Output of a DFT surrogate.

At the ML-r²SCAN+rVV10 level, the TiN (001)–MoSi-terminated Mo5Si3 (110) interface (remark: this method failed a lab check) shows a contact angle of 74 °.